Surrogate-model predictions

crystal; system; method; energy lowering upon pairing, W_Hf(-1) + Li_i(-1) → W_Hf–Li_i(-2) [eV]
monoclinic HfO2; complex of tungsten on the hafnium site and a lithium interstitial; ML-predicted HSE06; 1.1